Estimates from a network trained on simulations for real and hypothetical materials (not simulated directly).

Formula  Symmetry  Method  Birefringence
Sr4GaRuO8  Cmmm  ML-r2SCAN and HSE06  0.07
Gd₂PoGeO₇  C2/m, #12  ML-HSE06  0.08
Mg10Ti3O14Cl4  Pnnm  ML-HSE06  0.06
Ba₃B₄  Fdd2, #43  ML-r2SCAN and r2SCAN+rVV10  0.61
MnSnO₄  C2/m, #12  ML-HSE06  0.50
C₈H₈F₂AlN₂S₂  P1̄, #2  ML-r2SCAN+rVV10 and HSE06  0.43
Sr2Gd(BO3)2Cl  P21/m  ML-HSE06  0.05
SrCrO4  I41/amd  ML-HSE06  0.13
GaSeF  P4/nmm, #129  ML-HSE06  0.48
In₆Bi₄Se₉S₆  Cm, #8  ML-r2SCAN and r2SCAN+rVV10  0.29
ZnMgF4  Cmmm  ML-HSE06  0.02
scandium niobate (ScNbO₄)  Cmc2₁, #36  ML-HSE06  0.11
K₄HgBr₆  P4/mnc, #128  ML-r2SCAN and r2SCAN+rVV10  0.03
beryllium metaphosphate (BeP₂O₆)  C2/m, #12  ML-r2SCAN and r2SCAN+rVV10  0.04
Be₃Zn₄Si₅RuO₁₉  Fmm2, #42  ML-r2SCAN  0.06
BaTe₂O₆  R3̄m, #166  ML-HSE06  0.18